Within ML-r²SCAN, LaMg4Ag5 in P4/mmm is found to have a ΔH_f of -0.20 eV atom⁻¹.

the monoclinic CaGa₄O₇ (201̄)/cubic LiBr (100) interface was studied in ML-r²SCAN+rVV10 with HSE06 band edges, where its valence band lineup (CaGa₄O₇ measured from LiBr) equals -0.70 eV.

Within ML-r²SCAN, IN₃PuTm₃ in P4/mmm is found to have a bulk resistivity at room temperature of 67 μΩ cm.

cubic HfN (100) on top of hexagonal ScB₂ (0001) was studied in ML-r²SCAN+rVV10 (remark: this method failed a lab check), where its work of separation (WoS) equals 4.43 J m-2.

Within ML-r²SCAN+rVV10, C₃₄H₂₄N₆O₁₀Zn₂ in P1̄ is found to have an effective mass of holes of 12.6 mₑ.

C₉H₁₃NOS₂ in P2₁/m was studied in ML-r²SCAN, where its G equals 4.58 GPa.

Ga₃Sb₅Te₈Zr₈ in P4̄m2 was studied in ML-r²SCAN, where its G equals 52 GPa.

CaSi₄Y in I4̄m2 was studied in ML-r²SCAN, where its predicted band gap equals 0.00 eV.

hexagonal Tc (0001) on top of orthorhombic SrSnO₃ (010) was studied in ML-r²SCAN+rVV10 (remark: this method failed a lab check), where its work of separation (WoS) equals 2.45 J m-2.

Within ML-r²SCAN, BiGe₂Pd₆ in Immm is found to have a predicted band gap of 0.00 eV.

The (111) face of LaNa₃Nb₂O₁₂Ti₂ in Pn3̄ was studied in ML-r²SCAN, where its ionisation energy equals 5.90 eV.

The (101) surface of Fe5As2Te2 in P42/m was studied in ML-r²SCAN, where its work function φ equals 4.65 eV.

rhombohedral InGaZnO₄ (112̄0) on top of rhombohedral TlBiS₂ (0001) was studied in ML-r²SCAN+rVV10 (remark: this method failed a lab check), where its work of separation (WoS) equals 0.46 J m-2.

Within ML-r²SCAN, Zn in the Mo matrix (T = 650 K) is found to have a segregation free energy at grain boundaries (ΔF_seg) of -0.55 eV.

Within ML-r²SCAN, Ca₈Ni₃₆PtSr₃ in R3̄m is found to have a free-carrier plasma frequency of 2.55 eV.

a NiAs contact to Ga₂AsSb (001) was studied in ML-r²SCAN, where its interfacial energy γ equals 0.75 J m-2.

Within ML-r²SCAN+rVV10 with HSE06 band edges, the tetragonal Ba₂OTe (001)/SiO₂ (100) (P4₁2₁2) interface, fit 2 is found to have a valence band lineup (Ba₂OTe measured from SiO₂) of 3.39 eV.

The (101̄4) face of Mg₂Rh₃Zn in P3̄m1 was studied in an ML model of the study of adsorption in HSE06 (starting from r²SCAN's structures), where its HSE06 ΔE_ads(H) equals -0.95 eV.

Within ML-r²SCAN, a neutral Pt vacancy in MnPt4Cu3 in I4/mmm (Pt-rich) is found to have an E_f of 1.61 eV.

Within ML-r²SCAN, the (010) face of B₂Ir₂Y in Fddd is found to have a work function φ of 4.44 eV.

Hg0.5625Cd0.4375Te/InSb on CdTe(001) was studied in ML-HSE06 + SOC (remark: this method failed a lab check), where its conduction band lineup (InSb measured from Hg₀.₅₆₂₅Cd₀.₄₃₇₅Te) equals 0.14 eV.

Within ML-r²SCAN, non-crystalline Ta₂O₅-PbO-Nb₂O₅ (42.5 mol% PbO and 5.5 mol% Nb₂O₅, balance Ta₂O₅) (remark: a learned potential made the glass) is found to have an ε(0) of 20.6.

Within ML-r²SCAN+rVV10 with HSE06 band edges, monoclinic CuAl (112̄) deposited on hexagonal CaP (101̄0) (remark: this method failed a lab check) is found to have an electron injection barrier of 0.34 eV.

Ac₅O₁₂Ru₂ in C2/m was studied in ML-r²SCAN, where its G equals 53 GPa.